# Approximate values from a learned model for real and hypothetical materials (not simulated directly)

ML-r2SCAN run on AlLiK2F6 (space group Fm-3m), at a temperature of 300 K finished: lattice thermal conductivity κ_l in the absence of isotopic disorder = 3.01 W m-1 K-1
ML-r2SCAN run on HgAuF4 (space group P1) (remark: without LO-TO splitting) finished: highest phonon wavenumber at q = 0 (without LO–TO splitting) = 521 cm⁻¹
ML-r2SCAN+rVV10 with HSE06 band edges run on Pm-3m TmTl(100) on C2/m As2Te3(001) (remark: this method failed a lab check; 4f levels left out) finished: n-type barrier height = 0.11 eV
ML-r2SCAN run on RbCr8HgAsO25 (space group Cmcm) finished: predicted E_gap = 1.73 eV
ML-r2SCAN+rVV10 run on CsSr3Mg4As7 (space group C2) (remark: without LO-TO splitting) finished: highest phonon wavenumber at q = 0 (without LO–TO splitting) = 320 cm⁻¹
ML-r2SCAN+rVV10 run on Ag (100)/1L WSSe (Se side down) junction finished: work of separation without relaxation = 0.66 J/m2
ML-r2SCAN run on Fe3Ru (space group P4/mmm), (101) surface finished: surface formation energy = 2.70 J/m2
ML-r2SCAN+rVV10 run on chalcopyrite AgAlTe2 (103) covered by α-Ti3SiC2 (0001) (remark: this method failed a lab check) finished: work of separation = 2.63 J/m2
ML-r2SCAN run on AgSr2NpO6 (space group P21/c) finished: hole mass = 2.46 m0
ML-r2SCAN with HSE06's shift run on Se-Ag-Te-Ga glass (26 at.% Ag, 13 at.% Te and 8 at.% Ga, balance Se) (remark: a learned potential made the glass; this method failed a lab check) finished: predicted band gap energy by the Tauc method = 0.68 eV
ML-r2SCAN run on Au3O2(TiO3)2 (space group P21/c) finished: hole mass = 3.8 m0
ML-r2SCAN+rVV10 run on paraelectric BaAl2O4 (0001) covered by cubic YP (100) (remark: this method failed a lab check) finished: work of separation = 1.43 J/m2